Estimates for ideal, clean interfaces

crystal  method  remark  result
NbPd3 (001) (I4/mmm) on top of Mo (100) (Im-3m)  surrogate r²SCAN+rVV10  -  work of interfacial separation 4.9 J/m²
Nb4AlC3 (0001) (P6_3/mmc) on top of Cu3Ge (100) (Pmmn)  surrogate r²SCAN+rVV10  -  work of interfacial separation 3.97 J/m²
interface between Re (0001) and LiCl (001)  surrogate r²SCAN+rVV10  this method failed a lab check: a work of adhesion's change between two substrates  work of separation (WoS) 0.34 J/m²
ScPt3 (110) (Pm-3m) on top of CrN (100) (Fm-3m)  surrogate r²SCAN+rVV10  this method failed a lab check: work of separation  work of interfacial separation 2.84 J/m²
Mo5Ge3 (110) (I4/mcm) on top of SnSe2 (0001) (P-3m1)  surrogate r²SCAN+rVV10  this method failed a lab check: work of separation  work of interfacial separation 2.75 J/m²
RbErO2 (0001) (R-3m) on top of BN (0001) (P6_3/mmc)  surrogate r²SCAN+rVV10  -  work of interfacial separation 0.19 J/m²
Bi (01-15) (R-3m) on top of Cu (111) (Fm-3m)  surrogate r²SCAN+rVV10  -  work of interfacial separation 1.51 J/m²
Pm-3n Nb3Pt(100) on P6/mmm YSi2(10-11)  surrogate r²SCAN+rVV10  -  work of interfacial separation 3.57 J/m²